# Estimates from a network trained on simulations (not simulated directly)

[ML-r2SCAN meta-GGA] TiMnAs2 (P-3m1): reflectance (λ = 450 nm) = 44.3 %
[ML-HSE06 + spin-orbit coupling] interface of AlxGa1−xAs (x = 0.125) with AlP, strained to GaAs (110): estimated band gap Eg of Al0.125Ga0.875As = 1.44 eV